Learned estimates of DFT results for possibly hypothetical materials (not first-principles results)

With an ML model of a dielectric-dependent hybrid + spin-orbit coupling, we obtain for β-Al0.5In0.25Ga1.25O3/β-AlGaO3 on β-Al0.25Ga1.75O3(010) (remark: this method failed a lab check) an E$_c$(second layer) - E$_c$(first layer) of 0.89 eV.

Calculations on the interface of PbTiO$_3$ with SrGeO$_3$, (001) orientation, at the in-plane lattice constant of SrTiO$_3$ with an ML model of a dielectric-dependent hybrid + spin-orbit coupling (remark: this method failed a lab check) yield an E$_c$(second layer) - E$_c$(first layer) of -1.36 eV.

Calculations on the interface of Y$_x$Bi$_{1-x}$LuO$_3$ (x = 0.5) with K$_x$Na$_{1-x}$NbO$_3$ (x = 0.5), (001) orientation, at the in-plane lattice constant of PbTiO$_3$ with an ML model of a dielectric-dependent hybrid + spin-orbit coupling (remark: this method failed a lab check) yield an E$_c$(second layer) - E$_c$(first layer) of -2.20 eV.

Calculations on the interface of β-Al$_{0.5}$In$_{0.25}$Ga$_{1.25}$O$_3$ with β-Al$_{1.25}$In$_{0.5}$Ga$_{0.25}$O$_3$, ($\bar{2}$01) orientation, at the in-plane lattice constant of β-AlGaO$_3$ with an ML model of a dielectric-dependent hybrid + spin-orbit coupling (remark: this method failed a lab check) yield an E$_c$(second layer) - E$_c$(first layer) of 0.32 eV.

With an ML model of a dielectric-dependent hybrid + spin-orbit coupling, we obtain for the interface of β-Al$_{0.5}$Sc$_{0.25}$Ga$_{1.25}$O$_3$ with β-(In$_x$Ga$_{1-x}$)$_2$O$_3$ (x = 0.25), ($\bar{2}$01) orientation, at the in-plane lattice constant of β-Ga$_2$O$_3$ (remark: this method failed a lab check) an E$_c$(second layer) - E$_c$(first layer) of -0.76 eV.

With an ML model of a dielectric-dependent hybrid + spin-orbit coupling, we obtain for the interface of NaNbO$_3$ with Sr$_x$Pb$_{1-x}$HfO$_3$ (x = 0.5), (001) orientation, at the in-plane lattice constant of Ba$_{0.5}$Pb$_{0.5}$Hf$_{0.25}$Sn$_{0.75}$O$_3$ (remark: this method failed a lab check) an E$_c$(second layer) - E$_c$(first layer) of 1.88 eV.

With an ML model of a dielectric-dependent hybrid + spin-orbit coupling, we obtain for the interface of β-(Al$_x$In$_{1-x}$)$_2$O$_3$ (x = 0.75) with β-AlIn$_x$Ga$_{1-x}$O$_3$ (x = 0.5), ($\bar{2}$01) orientation, at the in-plane lattice constant of β-AlGaO$_3$ (remark: this method failed a lab check) an E$_c$(second layer) - E$_c$(first layer) of -0.74 eV.

With an ML model of a dielectric-dependent hybrid + spin-orbit coupling, we obtain for BiAlxY1−xO3 (x = 0.75)/BaxSr1−xTiO3 (x = 0.5) grown on BaSn0.5Ge0.5O3(001) (remark: this method failed a lab check) an E$_c$(second layer) - E$_c$(first layer) of -0.31 eV.

With an ML model of a dielectric-dependent hybrid + spin-orbit coupling, we obtain for the interface of β-AlIn$_x$Ga$_{1-x}$O$_3$ (x = 0.25) with β-Al$_{1.25}$In$_{0.5}$Ga$_{0.25}$O$_3$, (010) orientation, at the in-plane lattice constant of β-AlGaO$_3$ (remark: this method failed a lab check) an E$_c$(second layer) - E$_c$(first layer) of -0.29 eV.

With an ML model of a dielectric-dependent hybrid + spin-orbit coupling, we obtain for β-Al0.5In0.25Ga1.25O3/β-Al0.75Ga1.25O3 on β-Al0.25Ga1.75O3(−201) (remark: this method failed a lab check) an E$_c$(second layer) - E$_c$(first layer) of 0.33 eV.

Calculations on LaScO3/LaAl0.25Ga0.75O3 on SrTiO3(001) with an ML model of a dielectric-dependent hybrid + spin-orbit coupling (remark: this method failed a lab check) yield an E$_c$(second layer) - E$_c$(first layer) of -0.53 eV.

With an ML model of a dielectric-dependent hybrid + spin-orbit coupling, we obtain for PbZr0.75Ti0.25O3/PbHfO3 on PbZr0.75Ti0.25O3(001) (remark: this method failed a lab check) an E$_c$(second layer) - E$_c$(first layer) of 0.16 eV.